Interstitial H in Bi2Te3 [C2/m] was studied in ML-r2SCAN+rVV10 with HSE06 band edges (remark: further charges may be stable), where its ε(1+/0) − Ev equals 0.52 eV.
A substitutional bromine impurity at the oxygen site (Br_O) in Hf2N2O [#71] was studied in ML-r2SCAN with HSE06 band edges (remark: further charges may be stable), where its ε(1+/0) − Ev equals 3.02 eV.
A substitutional cerium impurity at the vanadium site (Ce_V) in V2O5 [#62] was studied in ML-r2SCAN+rVV10 with HSE06 band edges (remark: further charges may be stable), where its ε(1+/0) − Ev equals 1.67 eV.
Within ML-DFT-HSE06, a substitutional oxygen impurity at the antimony site (O_Sb) in KSb [#14] (remark: further charges may be stable) is found to have an ε(1+/0) − Ev of 0.41 eV.
Within ML-DFT-HSE06, N vacancy in Y2GaWN5 [Pm] (remark: further charges may be stable) is found to have an ε(1+/0) − Ev of 2.12 eV.
Within ML-r2SCAN with HSE06 band edges, copper on the carbon site (Cu_C) in CaCu(CO3)2 [#2] (remark: further charges may be stable) is found to have an ε(1+/0) − Ev of 0.85 eV.
A substitutional zirconium impurity at the magnesium site (Zr_Mg) in Ba2MgBi2 [#36] was studied in ML-r2SCAN+rVV10 with HSE06 band edges (remark: further charges may be stable), where its ε(1+/0) − Ev equals 0.73 eV.
Interstitial selenium (Se_i) in Cd3SeS2 [#71] was studied in ML-r2SCAN with HSE06 band edges (remark: further charges may be stable), where its ε(1+/0) − Ev equals 0.49 eV.
A substitutional scandium impurity at the neodymium site (Sc_Nd) in matlockite-type NdOCl was studied in ML-r2SCAN with HSE06 band edges (remark: further charges may be stable; 4f levels left out), where its ε(1+/0) − Ev equals 0.79 eV.
Within ML-r2SCAN+rVV10 with HSE06 band edges, interstitial cesium (Cs_i) in Cs3Bi [#225] (remark: further charges may be stable) is found to have an ε(1+/0) − Ev of 1.01 eV.
Se on As's site in Sr3Al2As4 [C2/c] was studied in ML-DFT-HSE06 (remark: further charges may be stable), where its ε(1+/0) − Ev equals 1.72 eV.
Si on Sb's site in BaNbSbO6 [P-31c] was studied in ML-r2SCAN with HSE06 band edges (remark: further charges may be stable), where its ε(1+/0) − Ev equals 1.32 eV.
Within ML-r2SCAN with HSE06 band edges, Al on Be's site in BeSiAs2 [I-42d] (remark: further charges may be stable) is found to have an ε(1+/0) − Ev of 1.60 eV.
Interstitial phosphorus (P_i) in Al2AsP [#115] was studied in ML-DFT-HSE06 (remark: further charges may be stable), where its ε(1+/0) − Ev equals 1.05 eV.
Sn on Mg's site in SrMg(CO3)2 [R-3c] was studied in ML-r2SCAN with HSE06 band edges (remark: further charges may be stable), where its ε(1+/0) − Ev equals 3.43 eV.
Interstitial nitrogen (N_i) in Hf2N2Po [#53] was studied in ML-r2SCAN with HSE06 band edges (remark: further charges may be stable), where its ε(1+/0) − Ev equals 0.03 eV.